Neural-network predictions for known or invented materials.

ML-r2SCAN+rVV10 predicts that Bi₃AlTe₆ (Cmc2₁) has a formation energy of -0.24 eV/atom. ML-DFT (r2SCAN) gives TiP₂O₇ (P2₁) a formation energy of -2.68 eV/atom. ML-DFT (PBEsol) predicts that Ta₁₄Nb₃Fe₅B₄₄Mo₇ (I4mm) has a formation energy of -0.69 eV/atom. ML-DFT (r2SCAN) gives Ba₂HfIrO₆ (P-3m1) a formation energy of -2.69 eV/atom. ML-DFT (r2SCAN) gives Eu₃Al₂Ge₄ (C2/m) a formation energy of -0.67 eV/atom. ML-hybrid DFT (HSE06) gives La₂SnOS₄ (Pbam) a formation energy of -1.97 eV/atom. ML-r2SCAN+rVV10 predicts that Zn2CdSi4Ge2O15 (P-1) has a formation energy of -2.38 eV/atom. ML-DFT (r2SCAN) gives Sc₂Ru₃Si (P6₃/mmc) a formation energy of -0.62 eV/atom. ML-HSEsol predicts that KCa26Se26I (F-43m) has a formation energy of -2.10 eV/atom. ML-DFT (r2SCAN) gives PdCu₅Au₄ (P4/mmm) a formation energy of -0.07 eV/atom. ML-DFT (r2SCAN) gives LaIrIn₃ (I4mm) a formation energy of -0.53 eV/atom. ML-r2SCAN+U predicts that Ti₂NbV₈P₄O₁₅ (P-1) has a formation energy of -2.30 eV/atom. ML-DFT (r2SCAN) gives Ca₅Al₃Co₂Ge₈Ir₆Au (Amm2) a formation energy of -0.65 eV/atom. ML-r2SCAN+U gives Li₄Ni₃Pd₃Ta₂O₁₆ (P1) a formation energy of -1.75 eV/atom. ML-DFT (r2SCAN) predicts that NiPd₃Ru₃Pt₂ (C2/m) has a formation energy of 0.03 eV/atom. ML-r2SCAN+U predicts that Ca₂Mn₃V₄SnO₁₆ (P2₁) has a formation energy of -2.50 eV/atom.